Si$_2$Te$_3$ in #12, (001) surface
functional: ML-r2SCAN+rVV10
ionization potential: 5.46 eV

CdSe in #62, (100) surface
functional: ML-r2SCAN+rVV10
ionization potential: 5.98 eV

ZrF4 in I41/amd, (110) surface
functional: ML-r²SCAN
ionization potential: 10.27 eV

RbBiTe$_2$ in #227, (100) surface
functional: ML-r2SCAN+rVV10
ionization potential: 4.66 eV

Ag$_2$CuPS$_4$ in #31, (100) surface
functional: ML-r2SCAN+rVV10
ionization potential: 5.49 eV

CuSc$_3$O$_6$ in #12, (001) surface
functional: ML-r²SCAN
ionization potential: 6.72 eV

B$_2$BeO$_4$ in #14, (101) surface
functional: ML-r²SCAN
ionization potential: 7.89 eV

Ba$_3$Al$_4$In$_6$Sb$_9$As$_3$ in #12, (20$\bar{1}$) surface
functional: ML-r2SCAN+rVV10
ionization potential: 4.24 eV

Pb$_2$TiO$_4$ in #62, (010) surface
functional: ML-r²SCAN
ionization potential: 5.65 eV

Ce2Cl4F in Ama2, (113) surface
functional: ML-r2SCAN+U+rVV10
ionization potential: 4.35 eV

CaSbO$_2$Cl in #11, (20$\bar{1}$) surface
functional: ML-r2SCAN+rVV10
ionization potential: 5.96 eV

Sr$_{24}$CrHf$_5$O$_{36}$ in #147, (11$\bar{2}$0) surface
functional: ML-r2SCAN+rVV10
ionization potential: 3.12 eV